{"compound": "Mg₂PdAl₆", "space_group": "P3̄m1, No. 164", "method": "ML-r2SCAN", "reflectance trough wavelength [nm]": 531}
{"compound": "Au₂Si₅", "space_group": "R3̄m, No. 166", "method": "ML-r2SCAN", "reflectance trough wavelength [nm]": 534}
{"compound": "Y5SSe4", "space_group": "P2/m", "method": "ML-r²SCAN+rVV10", "reflectance trough wavelength [nm]": 394}
{"compound": "CoIr₆Ga₅", "space_group": "Immm, No. 71", "method": "ML-r2SCAN", "reflectance trough wavelength [nm]": 551}